Machine-learning estimates, not calculations

4H-SiC, vanadium-on-Si substitution adjacent to a Ca-on-C substitution; estimated HSE06 (remark: shallow levels aren't counted); transition level above valence band (+2/+1): 0.59 eV
α-quartz SiO2, nearest-neighbour pair of Lu at a site normally held by Si and a single Al atom replacing Si; ML-estimated HSE06; association energy for Al_Si(-1) + Lu_Si(-1) → Al_Si–Lu_Si(-2): -1.21 eV